Q: What does ML-r²SCAN give for K₂Zr(IO₃)₆ [R3̄] (temperature: 300 K)?
A: The heat-capacity-weighted anharmonic phonon linewidth as a percentage of frequency is 3.7.

Q: What does ML-r²SCAN+rVV10 give for Mn₂AlIn₃Te₂S₆ [P1] (temperature: 300 K)?
A: The heat-capacity-weighted anharmonic phonon linewidth as a percentage of frequency is 1.5.

Task: estimate the ML-r²SCAN+U+rVV10 result for HfV₂Cd₃Cl₁₄ [C222] (temperature: 300 K).
Answer: heat-capacity-weighted anharmonic phonon linewidth as a percentage of frequency 3.9

Q: What does ML-r²SCAN+rVV10 give for Cd₂GeSiAs₄ [I4̄] (temperature: 300 K)?
A: The heat-capacity-weighted anharmonic phonon linewidth as a percentage of frequency is 1.0.

Task: estimate the ML-r²SCAN result for ordered Al₀.₁₂₅Ga₀.₈₇₅As [F4̄3m] (temperature: 300 K).
Answer: heat-capacity-weighted anharmonic phonon linewidth as a percentage of frequency 0.4

Q: What does ML-r²SCAN+U give for MnGaO3 [P-1] (at 300 K)?
A: The heat-capacity-weighted anharmonic phonon linewidth as a percentage of frequency is 1.7.

Task: estimate the ML-r²SCAN result for La₁₅YO₂₄ [C2] (temperature: 300 K).
Answer: heat-capacity-weighted anharmonic phonon linewidth as a percentage of frequency 2.1

Task: estimate the ML-r²SCAN+rVV10 result for Sn₁₂Po₉Ge₄Te₄Se₃ [P1̄] (temperature: 300 K).
Answer: heat-capacity-weighted anharmonic phonon linewidth as a percentage of frequency 4.2